Surrogate-model predictions

{"compound": "4H-SiC", "space_group": "P63mc", "system": "P on Si's site next to interstitial Co", "method": "ML-predicted HSE06", "remark": "shallow levels aren't counted", "(+2/+1) level measured from the valence band maximum [eV]": 1.8}
{"compound": "α-Al2O3", "space_group": "R-3c", "system": "Sc-on-Al substitution next to the As-on-O substitution", "method": "surrogate HSE06", "binding energy when E_F lies at the conduction band's bottom [eV]": 0.25}
{"compound": "polar orthorhombic HfO2", "system": "nearest-neighbor pair of interstitial Li and a Hf vacancy", "method": "ML-predicted HSE06", "binding energy (positive if they attract) (between neutral defects) [eV]": 6.03}
{"compound": "ZrO2", "space_group": "P42/nmc", "system": "interstitial Au, q = -1, tetragonal", "method": "ML-HSE06", "migration energy [eV]": 1.52}
{"compound": "GaN", "system": "I_i in the +3 charge state, wurtzite", "method": "estimated r2SCAN", "hopping barrier for long-range diffusion [eV]": 1.51}
{"compound": "bulk 2H-MoS2", "system": "nearest-neighbor pair of Se replacing a S atom and Mg replacing a Mo atom", "method": "ML-predicted HSE06", "association energy for Mg_Mo(0) + Se_S(0) → Mg_Mo–Se_S(0) [eV]": 0.31}